monolayer InSe on Ag(100) was studied in ML-r2SCAN+rVV10 with HSE06 band edges (remark: this method failed a lab check), where its Schottky barrier Φ_n equals 0.1 eV.
Within ML-r2SCAN+rVV10 with HSE06 band edges, WSi2N4 monolayer contacted by NiTe2 (remark: this method failed a lab check) is found to have a Schottky barrier Φ_n of 1.6 eV.
Within ML-r2SCAN+rVV10 with HSE06 band edges, BiOBr monolayer contacted by 1T-TaSe2 (remark: this method failed a lab check) is found to have a Schottky barrier Φ_n of 0.2 eV.
Within ML-r2SCAN+rVV10 with HSE06 band edges, Bi2Se3 monolayer contacted by NiSi2(110) (remark: this method failed a lab check) is found to have a Schottky barrier Φ_n of -0.7 eV.
Within ML-r2SCAN+rVV10 with HSE06 band edges, monolayer ZrS3 on Nb(100) (remark: this method failed a lab check) is found to have a Schottky barrier Φ_n of 0.0 eV.
WSi2N4 monolayer contacted by Ca2N was studied in ML-r2SCAN+rVV10 with HSE06 band edges (remark: this method failed a lab check), where its Schottky barrier Φ_n equals 0.2 eV.
InSe monolayer contacted by Ir(110) was studied in ML-r2SCAN+rVV10 with HSE06 band edges (remark: this method failed a lab check), where its Schottky barrier Φ_n equals 0.7 eV.
Within ML-r2SCAN+rVV10 with HSE06 band edges, monolayer BiOCl on Sc(0001) (remark: this method failed a lab check) is found to have a Schottky barrier Φ_n of 0.4 eV.
PdS2 monolayer contacted by Cu(111) was studied in ML-r2SCAN+rVV10 with HSE06 band edges (remark: this method failed a lab check), where its Schottky barrier Φ_n equals 0.6 eV.
monolayer antimonene on Hf(10-10) was studied in ML-r2SCAN+rVV10 with HSE06 band edges (remark: this method failed a lab check), where its Schottky barrier Φ_n equals 1.2 eV.
Within ML-r2SCAN+rVV10 with HSE06 band edges, phosphorene monolayer contacted by Bi(0001) (remark: this method failed a lab check) is found to have a Schottky barrier Φ_n of 0.5 eV.
Within ML-r2SCAN+rVV10 with HSE06 band edges, PtS2 monolayer contacted by TaC(100) (remark: this method failed a lab check) is found to have a Schottky barrier Φ_n of 0.7 eV.
monolayer MoSe2 on ZrSiSe was studied in ML-r2SCAN+rVV10 with HSE06 band edges (remark: this method failed a lab check), where its Schottky barrier Φ_n equals 1.2 eV.
Within ML-r2SCAN+rVV10 with HSE06 band edges, SnSe monolayer contacted by 1T-TaS2 (remark: this method failed a lab check) is found to have a Schottky barrier Φ_n of 1.5 eV.
PdSe2 monolayer contacted by Mo(110) was studied in ML-r2SCAN+rVV10 with HSE06 band edges (remark: this method failed a lab check), where its Schottky barrier Φ_n equals 1.1 eV.
Within ML-r2SCAN+rVV10 with HSE06 band edges, BiOI monolayer contacted by Ga(010) (remark: this method failed a lab check) is found to have a Schottky barrier Φ_n of -0.4 eV.
Within ML-r2SCAN+rVV10 with HSE06 band edges, monolayer TiS3 on ZrSiS (remark: this method failed a lab check) is found to have a Schottky barrier Φ_n of 0.3 eV.
Within ML-r2SCAN+rVV10 with HSE06 band edges, antimonene monolayer contacted by IrO2(110) (remark: this method failed a lab check) is found to have a Schottky barrier Φ_n of 0.8 eV.
Within ML-r2SCAN+rVV10 with HSE06 band edges, InSe monolayer contacted by Re(0001) (remark: this method failed a lab check) is found to have a Schottky barrier Φ_n of 0.7 eV.
Within ML-r2SCAN+rVV10 with HSE06 band edges, h-BN monolayer contacted by ZrTe2 (remark: this method failed a lab check) is found to have a Schottky barrier Φ_n of 3.9 eV.
Within ML-r2SCAN+rVV10 with HSE06 band edges, phosphorene monolayer contacted by Rh(111) (remark: this method failed a lab check) is found to have a Schottky barrier Φ_n of 0.5 eV.
Within ML-r2SCAN+rVV10 with HSE06 band edges, InSe monolayer contacted by Os(10-10) (remark: this method failed a lab check) is found to have a Schottky barrier Φ_n of 1.0 eV.
Within ML-r2SCAN+rVV10 with HSE06 band edges, MoS2 monolayer contacted by Pd(110) (remark: this method failed a lab check) is found to have a Schottky barrier Φ_n of 0.9 eV.
Within ML-r2SCAN+rVV10 with HSE06 band edges, MoS2 monolayer contacted by PdTe2 (remark: this method failed a lab check) is found to have a Schottky barrier Φ_n of 0.7 eV.
Within ML-r2SCAN+rVV10 with HSE06 band edges, HfSe2 monolayer contacted by Al(100) (remark: this method failed a lab check) is found to have a Schottky barrier Φ_n of 0.3 eV.
monolayer GeSe on IrTe2 was studied in ML-r2SCAN+rVV10 with HSE06 band edges (remark: this method failed a lab check), where its Schottky barrier Φ_n equals 1.5 eV.
Within ML-r2SCAN+rVV10 with HSE06 band edges, WSi2N4 monolayer contacted by 1T-TaS2 (remark: this method failed a lab check) is found to have a Schottky barrier Φ_n of 2.2 eV.
Within ML-r2SCAN+rVV10 with HSE06 band edges, PbI2 monolayer contacted by Cu(110) (remark: this method failed a lab check) is found to have a Schottky barrier Φ_n of -0.2 eV.
Within ML-r2SCAN+rVV10 with HSE06 band edges, PdS2 monolayer contacted by TiSe2 (remark: this method failed a lab check) is found to have a Schottky barrier Φ_n of 1.3 eV.
Within ML-r2SCAN+rVV10 with HSE06 band edges, PtTe2 monolayer contacted by graphite (remark: this method failed a lab check) is found to have a Schottky barrier Φ_n of 0.6 eV.
Within ML-r2SCAN+rVV10 with HSE06 band edges, SnSe2 monolayer contacted by Sb(0001) (remark: this method failed a lab check) is found to have a Schottky barrier Φ_n of 0.1 eV.
Within ML-r2SCAN+rVV10 with HSE06 band edges, HfSe2 monolayer contacted by V(100) (remark: this method failed a lab check) is found to have a Schottky barrier Φ_n of 0.4 eV.